Estimated by a model fitted to DFT

Within estimated r²SCAN, Re<sub>i</sub> migration in 4H-SiC (-1 charge state) is found to have a migration barrier of 2.08 eV.